Surrogate-model predictions

cubic Sc₂O₃, (Al_Sc + As_O) complex
functional: ML-estimated HSE06
remark: shallow levels aren't counted
transition level above valence band (0/-1): 2.77 eV

2H-WSe₂, (C_Se + Fᵢ) complex
functional: ML-HSE06
remark: shallow levels aren't counted
transition level above valence band (-1/-2): 1.11 eV

GaSb, diffusion of interstitial boron, 3+ charge state
functional: ML-predicted r2SCAN
migration barrier: 0.79 eV

AlN, (Na_Al + Kᵢ) complex
functional: ML-predicted HSE06
remark: shallow levels aren't counted
transition level above valence band (+1/0): 0.78 eV

zircon-type HfSiO₄ [I4₁/amd, no. 141], oxygen-vacancy-assisted migration of oxygen-site tellurium, neutral charge state
functional: ML-r2SCAN
migration barrier: 4.43 eV

alpha-Al2O3 [R-3c], interstitial Fe next to interstitial O
functional: ML-estimated HSE06
remark: shallow levels aren't counted
transition level above valence band (+1/0): 3.51 eV

ZnGaInO₄ [P2/m, no. 10], (Cd_Ga + Zn_Ga) complex, an ordered alloy
functional: surrogate HSE06
binding energy (positive if they attract) (Cd_Ga(0) + Zn_Ga(0) → Cd_Ga–Zn_Ga(0)): 0.24 eV

m-HfO₂, (Ti_Hf + Cuᵢ) complex
functional: surrogate HSE06
binding energy (positive if they attract) (Ti_Hf(0) + Cu_i(+2) → Ti_Hf–Cu_i(+2)): 0.39 eV

monoclinic ZrO₂, (Ba_Zr + Sr_Zr) complex
functional: estimated HSE06
remark: shallow levels aren't counted
transition level above valence band (0/-2): 1.59 eV

β-Ga2O3 [C2/m], Mg on Ga's site next to Mo on Ga's site
functional: ML-HSE06
binding energy (positive if they attract) (Fermi level at mid-gap): 0.84 eV

GaAs, (V_Ga + Mnᵢ) complex
functional: ML-predicted HSE06
binding energy (positive if they attract) (v_Ga(-3) + Mn_i(+1) → v_Ga–Mn_i(-2)): 1.96 eV

bixbyite In₂O₃ [Ia3̄, no. 206], (La_In + Mg_In) complex
functional: ML-estimated HSE06
remark: shallow levels aren't counted
transition level above valence band (+1/0): 0.66 eV

ordered Hf₀.₅Zr₀.₅O₂ [Pc, no. 7], (Ga_Hf + Sc_Hf) complex, an ordered alloy
functional: estimated HSE06
remark: shallow levels aren't counted
transition level above valence band (+1/0): 0.61 eV

A-type La₂O₃, (C_La + Li_La) complex
functional: ML-estimated HSE06
remark: shallow levels aren't counted
transition level above valence band (-5/-7): 4.69 eV

rhombohedral AlLaO₃, (B_La + Zr_Al) complex
functional: surrogate HSE06
binding energy (positive if they attract) (Fermi level at mid-gap): 0.53 eV

C [Fd3̄m, no. 227], (Ge_C + Crᵢ) complex
functional: ML-HSE06
binding energy (positive if they attract) (Ge_C(0) + Cr_i(-1) → Ge_C–Cr_i(-1)): 1 eV

beta-Si3N4 [P63/m], K on Si's site next to Lu on Si's site
functional: estimated HSE06
binding energy (positive if they attract) (K_Si(-1) + Lu_Si(-1) → K_Si–Lu_Si(-2)): 0.54 eV

Ge, (In_Ge + Nᵢ) complex
functional: ML-HSE06
binding energy (positive if they attract) (In_Ge(-1) + N_i(+1) → In_Ge–N_i(0)): 0.75 eV

zinc-blende BAs, (Ag_B + Naᵢ) complex
functional: ML-predicted HSE06
binding energy (positive if they attract) (Ag_B(0) + Na_i(+1) → Ag_B–Na_i(+1)): 0.62 eV

Si, (P_Si + Naᵢ) complex
functional: surrogate HSE06
binding energy (positive if they attract) (between neutral defects): 0.07 eV

2H-WS2 [P63/mmc], O on S's site next to Si on W's site
functional: ML-estimated HSE06
remark: shallow levels aren't counted
transition level above valence band (-1/-2): 0.73 eV

zircon-type ZrSiO₄ [I4₁/amd, no. 141], diffusion of interstitial germanium, 4+ charge state
functional: ML-r2SCAN
migration barrier: 1.08 eV

InP, diffusion of interstitial titanium, 1+ charge state
functional: ML-r2SCAN
migration barrier: 1.31 eV

GaN, (Mn_Ga + Niᵢ) complex
functional: ML-HSE06
remark: shallow levels aren't counted
transition level above valence band (0/-1): 2.6 eV

NiSi2 [Fm-3m], Ga migration by the vacancy mechanism, fluorite-type, on Ni's site, paired with a vacancy of Ni
functional: surrogate r2SCAN
migration barrier: 3.19 eV

α-quartz GeO₂ [P3₁21, no. 152], diffusion of interstitial carbon, neutral charge state
functional: ML-predicted r2SCAN
migration barrier: 2.38 eV

quartz (SiO₂) [P3₂21, no. 154], (Se_O + Te_O) complex
functional: ML-HSE06
binding energy (positive if they attract) (Fermi level at mid-gap): 0.36 eV

TiN, nitrogen-vacancy-assisted migration of nitrogen-site aluminum
functional: ML-predicted r2SCAN
migration barrier: 3.79 eV

ZnTe, tellurium-vacancy-assisted migration of tellurium-site arsenic, neutral charge state
functional: ML-estimated r2SCAN
migration barrier: 1.71 eV

ZnSe, diffusion of interstitial phosphorus, 1+ charge state
functional: ML-estimated HSE06
migration barrier: 0.79 eV

2H-MoS2 [P63/mmc], C on S's site next to Na on Mo's site
functional: surrogate HSE06
binding energy (positive if they attract) (C_S(-1) + Na_Mo(-1) → C_S–Na_Mo(-2)): 0.97 eV

anatase TiO2 [I41/amd], P on O's site next to a vacancy of O
functional: estimated HSE06
binding energy (positive if they attract) (between neutral defects): 1.76 eV